Estimates for ideal, clean interfaces

Task: estimate the surrogate r2SCAN+rVV10 result for a CuAl(10-1)/CuAu(110) junction.
Answer: work of separation 2.93 J/m²